Machine-learning estimates for real and hypothetical materials (not first-principles results)

- bilayer PbSb2Se2S2: ML-r2SCAN+rVV10 (remark: this method failed a lab check) work of adhesion 0.30 J m-2
- bilayer AlTeBr: ML-r2SCAN+rVV10 (remark: this method failed a lab check) work of adhesion 0.19 J m-2
- bilayer SnPSe3: ML-r2SCAN+rVV10 (remark: this method failed a lab check) work of adhesion 0.26 J m-2
- bilayer PtI2: ML-r2SCAN+rVV10 (remark: this method failed a lab check) work of adhesion 0.31 J m-2